Predictions of a model fitted to DFT for materials that may not exist (not calculations):

With ML-HSE06 + SOC, we obtain for the Ge/ZnS<sub>0.3125</sub>Se<sub>0.625</sub>Te<sub>0.0625</sub> interface, (001) orientation, at the in-plane lattice constant of InP (remark: this method failed a lab check) an electron barrier from the first layer into the second of 0.37 eV.
Calculations on the InAlAs (In content 43.75%)/SiGe (Ge content 90.625%) interface, (110) orientation, at the in-plane lattice constant of GaAs with ML-HSE06 + SOC (remark: this method failed a lab check) yield an electron barrier from the first layer into the second of -0.08 eV.
Calculations on the InGaAs (In content 50%)/In<sub>0.5</sub>Al<sub>0.5</sub>As<sub>0.3125</sub>Sb<sub>0.6875</sub> interface, (001) orientation, at the in-plane lattice constant of InP with ML-HSE06 + SOC (remark: this method failed a lab check) yield an electron barrier from the first layer into the second of 0.81 eV.
With ML-HSE06 + SOC, we obtain for Ge/Cd0.375Mg0.625S0.3125Se0.6875 on InP(001) (remark: this method failed a lab check) an electron barrier from the first layer into the second of 0.37 eV.
With ML-HSE06 + SOC, we obtain for In0.625Al0.375As/In0.4375Al0.125Ga0.4375As on InP(110) (remark: this method failed a lab check) an electron barrier from the first layer into the second of -0.25 eV.
With ML-HSE06 + SOC, we obtain for the GaSb/InGaAs (In content 56.25%) interface, (001) orientation, at the in-plane lattice constant of InAs (remark: this method failed a lab check) an electron barrier from the first layer into the second of -0.84 eV.
With ML-HSE06 + SOC, we obtain for the AlAsSb (Sb content 68.75%)/AlGaSb (Al content 50%) interface, (001) orientation, at the in-plane lattice constant of GaAs (remark: this method failed a lab check) an electron barrier from the first layer into the second of 0.07 eV.
With ML-HSE06 + SOC, we obtain for the In<sub>0.125</sub>Al<sub>0.375</sub>Ga<sub>0.5</sub>As/CdS interface, (001) orientation, at the in-plane lattice constant of Hg<sub>0.625</sub>Zn<sub>0.375</sub>S (remark: this method failed a lab check) an electron barrier from the first layer into the second of -0.80 eV.
With ML-HSE06 + SOC, we obtain for the ZnCdSe (Zn content 68.75%)/HgMgS (Hg content 56.25%) interface, (001) orientation, at the in-plane lattice constant of Zn<sub>0.875</sub>Cd<sub>0.125</sub>Se (remark: this method failed a lab check) an electron barrier from the first layer into the second of -0.65 eV.
With ML-HSE06 + SOC, we obtain for the AlAs/GaAsP (P content 56.25%) interface, (001) orientation, at the in-plane lattice constant of GaAs (remark: this method failed a lab check) an electron barrier from the first layer into the second of 0.17 eV.
Calculations on AlAs0.5Sb0.5/Cd0.6875Mg0.3125S0.75Te0.25 on GaSb(001) with ML-HSE06 + SOC (remark: this method failed a lab check) yield an electron barrier from the first layer into the second of -0.58 eV.
With ML-HSE06 + SOC, we obtain for Cd0.625Mg0.375S0.4375Se0.5625/CdSe on InP(001) (remark: this method failed a lab check) an electron barrier from the first layer into the second of -0.48 eV.
Calculations on InAs0.8125Sb0.1875/InAs on GaAs0.375Sb0.625(001) with ML-HSE06 + SOC (remark: this method failed a lab check) yield an electron barrier from the first layer into the second of -0.05 eV.
With ML-HSE06 + SOC, we obtain for the CdSSe (Se content 6.25%)/Al<sub>0.375</sub>Ga<sub>0.625</sub>As<sub>0.5625</sub>Sb<sub>0.4375</sub> interface, (001) orientation, at the in-plane lattice constant of InAs<sub>0.3125</sub>P<sub>0.6875</sub> (remark: this method failed a lab check) an electron barrier from the first layer into the second of 0.71 eV.
Calculations on GaN/In0.125Al0.5625Ga0.3125N on AlN(0001) with ML-HSE06 + SOC (remark: this method failed a lab check) yield an electron barrier from the first layer into the second of 0.18 eV.
Calculations on In0.3125Ga0.6875As0.75Sb0.25/Hg0.25Cd0.75S on InP(001) with ML-HSE06 + SOC (remark: this method failed a lab check) yield an electron barrier from the first layer into the second of -0.30 eV.
With ML-HSE06 + SOC, we obtain for Si0.5625Ge0.40625Sn0.03125/In0.1875Al0.25Ga0.5625As on Zn0.125Mg0.875S(110) (remark: this method failed a lab check) an electron barrier from the first layer into the second of 0.23 eV.
With ML-HSE06 + SOC, we obtain for the InAlSb (In content 43.75%)/InAsSb (Sb content 18.75%) interface, (110) orientation, at the in-plane lattice constant of InP (remark: this method failed a lab check) an electron barrier from the first layer into the second of -0.71 eV.
With ML-HSE06 + SOC, we obtain for the In<sub>0.5</sub>Al<sub>0.375</sub>Ga<sub>0.125</sub>As/Cd<sub>0.1875</sub>Mg<sub>0.8125</sub>Se<sub>0.8125</sub>Te<sub>0.1875</sub> interface, (001) orientation, at the in-plane lattice constant of InP (remark: this method failed a lab check) an electron barrier from the first layer into the second of 0.42 eV.
With ML-HSE06 + SOC, we obtain for the AlAsSb (Sb content 6.25%)/InAlP (In content 93.75%) interface, (001) orientation, at the in-plane lattice constant of In<sub>0.75</sub>Al<sub>0.25</sub>As (remark: this method failed a lab check) an electron barrier from the first layer into the second of -0.26 eV.
With ML-HSE06 + SOC, we obtain for the InAsP (P content 75%)/In<sub>0.9375</sub>Al<sub>0.0625</sub>As<sub>0.4375</sub>P<sub>0.5625</sub> interface, (001) orientation, at the in-plane lattice constant of GaSb (remark: this method failed a lab check) an electron barrier from the first layer into the second of -0.01 eV.
With ML-HSE06 + SOC, we obtain for the GaAsSb (Sb content 31.25%)/HgSe interface, (001) orientation, at the in-plane lattice constant of InP (remark: this method failed a lab check) an electron barrier from the first layer into the second of -0.98 eV.
Calculations on the Al<sub>0.6875</sub>Ga<sub>0.3125</sub>As<sub>0.3125</sub>Sb<sub>0.6875</sub>/InAlAs (In content 68.75%) interface, (001) orientation, at the in-plane lattice constant of GaSb with ML-HSE06 + SOC (remark: this method failed a lab check) yield an electron barrier from the first layer into the second of -0.84 eV.
Calculations on the InAlP (In content 25%)/InGaP (In content 75%) interface, (001) orientation, at the in-plane lattice constant of InP with ML-HSE06 + SOC (remark: this method failed a lab check) yield an electron barrier from the first layer into the second of -0.11 eV.
With ML-HSE06 + SOC, we obtain for the ZnCdSe (Zn content 18.75%)/GaAsSb (Sb content 50%) interface, (001) orientation, at the in-plane lattice constant of GaSb (remark: this method failed a lab check) an electron barrier from the first layer into the second of 0.14 eV.
Calculations on the GaAs<sub>0.125</sub>P<sub>0.625</sub>Sb<sub>0.25</sub>/ZnCdS (Zn content 18.75%) interface, (110) orientation, at the in-plane lattice constant of Ge with ML-HSE06 + SOC (remark: this method failed a lab check) yield an electron barrier from the first layer into the second of -0.75 eV.
Calculations on the GaAs/InAlP (In content 81.25%) interface, (001) orientation, at the in-plane lattice constant of AlAs with ML-HSE06 + SOC (remark: this method failed a lab check) yield an electron barrier from the first layer into the second of 0.13 eV.
With ML-HSE06 + SOC, we obtain for the In<sub>0.8125</sub>Ga<sub>0.1875</sub>As<sub>0.625</sub>Sb<sub>0.375</sub>/InAlAs (In content 43.75%) interface, (001) orientation, at the in-plane lattice constant of GaSb (remark: this method failed a lab check) an electron barrier from the first layer into the second of 0.50 eV.
Calculations on the InAlAs (In content 56.25%)/In<sub>0.8125</sub>Al<sub>0.1875</sub>As<sub>0.6875</sub>P<sub>0.3125</sub> interface, (001) orientation, at the in-plane lattice constant of In<sub>0.5</sub>Al<sub>0.5</sub>As with ML-HSE06 + SOC (remark: this method failed a lab check) yield an electron barrier from the first layer into the second of -0.21 eV.
Calculations on In0.25Al0.1875Ga0.5625As/In0.5625Al0.4375As on InP(001) with ML-HSE06 + SOC (remark: this method failed a lab check) yield an electron barrier from the first layer into the second of 0.15 eV.
With ML-HSE06 + SOC, we obtain for the AlGaP (Al content 56.25%)/InAlAs (In content 6.25%) interface, (001) orientation, at the in-plane lattice constant of GaAs (remark: this method failed a lab check) an electron barrier from the first layer into the second of 0.26 eV.
Calculations on ZnTe/Zn0.5625Cd0.4375Te on GaSb(001) with ML-HSE06 + SOC (remark: this method failed a lab check) yield an electron barrier from the first layer into the second of -0.32 eV.